Surrogate-model predictions

## NaScO$_{2}$(0001) with a FePt(101) overlayer
ML-predicted r2SCAN+rVV10 results
remark: this method failed a lab check: work of separation
work per unit area to separate the interface into two free surfaces: 0.65 J m-2